Approximate values from a learned model for possibly hypothetical materials:

Task: estimate the ML-r²SCAN result for Al3 Co6 Mn1 Nb4 Ni18 (Pm).
Answer: K0 204 GPa

Task: estimate the ML-r²SCAN result for Fe9Mn8Te4 (P4/m).
Answer: K0 74 GPa

Q: What does ML-r2SCAN+U give for Cu2 Ni1 O4 (Fdd2)?
A: The K0 is 136 GPa.

Q: What does ML-r²SCAN give for HfCo4Al3 (P4/mmm)?
A: The K0 is 168 GPa.

Task: estimate the ML-r2SCAN+U result for Mg1 Mn1 O3 (P-1).
Answer: K0 164 GPa

Q: What does ML-r²SCAN give for Al1 Au2 Y6 (I41/amd)?
A: The K0 is 61 GPa.

Task: estimate the ML-r²SCAN result for Ru2 Sn1 Y3 (P4/mmm).
Answer: K0 94 GPa

Q: What does ML-r²SCAN give for B1 S2 Se1 Y4 (I-4m2)?
A: The K0 is 87 GPa.

Task: estimate the ML-r²SCAN result for Ge1 S4 Sc2 (Pnma).
Answer: K0 58 GPa

Q: What does ML-r²SCAN give for Nb1 O12 S1 Tm1 V2 (Cc)?
A: The K0 is 72 GPa.

Task: estimate the ML-r²SCAN result for Rh3 S2 Te6 (R-3).
Answer: K0 76 GPa

Task: estimate the ML-r2SCAN+rVV10 result for Al2 Nb1 O5 (Pnnm).
Answer: K0 176 GPa